Estimates from a network trained on simulations for real and hypothetical materials (not calculations)

Calculations on Ti14MoPt (space group P4/mmm) with ML-r²SCAN yield a plasma frequency of 2.86 eV.
With ML-r2SCAN+rVV10, we obtain for the (111) surface of C6H6O6U (space group Pnnm) a specific surface energy of 0.28 J m⁻².